Neural-network predictions for known or invented materials

Q: What does ML-r2SCAN give for RuPt2Ba (P-3, #147)?
A: The spin polarization P at the Fermi energy is -25 %.

Task: estimate the ML-r2SCAN result for SnGe3Pt9Rh3(100) (P2/m, #10).
Answer: directionally averaged tensile surface stress 1.98 N/m

Task: estimate the ML-r2SCAN result for Nb2MnRu3 (P6_3/mmc, #194).
Answer: αs (opaque sample) 33.2 %

Task: estimate the ML-HSE06 result for V_S⁰ in CaCr2S4 (Imma, #74).
Answer: change in total cell magnetization due to one vacancy 1.564 Bohr magnetons